ML estimates for known or invented materials:

We ran ML-r2SCAN on Pt5Ru (P4/mmm, no. 123) and found that its modulus of elasticity in shear is 85 GPa.
We ran ML-r2SCAN on the (112) face of Si6CuZn5 (Immm, no. 71) and found that its surface energy γ is 0.8 J/m2.
When the Li–Sr exchange defect in GaSrLi3Se4 (Pca21, no. 29) (charge: 0) is calculated with ML-r²SCAN+rVV10, the formation energy of a close antisite pair is 1.3 eV.
We ran ML-r2SCAN on MgAl2SnO6 (P1) and found that its modulus of elasticity in shear is 112 GPa.
We ran ML-HSE06 with spin-orbit coupling where it matters, over all directions on MoBe4O7 (F-43m, no. 216) and found that its conduction-band effective mass is 1.4 m₀.
We ran ML-r²SCAN with hybrid band edges on the Si–a-Zr0.7Er0.3O1.85 interface (remark: a learned potential made the glass; this method failed a lab check; 4f levels left out) and found that its conduction band offset (Zr0.7Er0.3O1.85 relative to Si) is 1.3 eV.
We ran ML-r²SCAN+rVV10 with HSE06 band edges on a film of Be(0001) on brookite-structured TiO2(110) and found that its n-type Schottky barrier height is 0.4 eV.
We ran ML-r2SCAN on non-crystalline 51.5La2O3·48.5SiO2 (remark: a learned potential made the glass) and found that its formation energy is -3.5 eV atom⁻¹.